Estimates, from a fitted model

# ML-estimated highest phonon frequency ω_max [meV]; ML-estimated Young's modulus [gigapascals]; ML-estimated bulk modulus [GPa]
CsCo2P2: 53 100 56
VCdRbO4: 110 58 51
Ba2CuMoSe6 [Fm-3m, no. 225]: 36 48 46
GeTe4Tl4: 24 20 18
EuCoO3: 78 220 180
Cs2In2Br6: 24 20 17
AgSb(SnSe3)2: 28 38 34
BaMn2(PO4)2: 140 100 69
Ca0.53Eu0.47B6: 150 270 160
Zn3MoO6: 100 110 110
RbFeCr2O8: 120 47 31
La5CoMo3O16: 100 140 130
K2AgAuF6: 67 32 40
Cd4SnGe2Te3Se5: 31 36 33
Ba3Ca2Ce3Si2As9: 50 71 52
Ba2Cu(IO)2 [I4/mmm, no. 139]: 59 46 35
Te3PbAu2: 18 43 39
SrS2O7: 160 34 29
Ta2GeC: 79 280 240
Cs3Lu2Br9: 25 21 15
HoZn3As2.9P0.1: 33 100 65
Zr0.91Y0.09O1.91: 91 220 180
Mg2As0.99P1.01O7: 150 150 110
Li2GeS3: 59 44 37
CaAgN: 66 110 90
CdTa2I12: 27 17 12
In2Re6Sb2Te27: 29 35 28
La2SnBeO6: 98 180 160
Dy2Te3MoO12: 110 90 71
NaAlH2TeO5: 230 80 46
NbRuS4: 55 90 64
Sr1.4Ca0.6NaIO6 [P2_1/c, no. 14]: 92 120 90